Estimates, from a fitted model

For comparison, Li3O10Se3 has an ML-estimated bandgap of 4.7 eV.
For comparison, Bi0.33Dy0.67VO4 has an ML-estimated bandgap of 2.6 eV.
For comparison, GaSnPSe has an ML-estimated bandgap of 0.77 eV.
For comparison, ZnAg2Ge2S6 has an ML-estimated bandgap of 3.0 eV.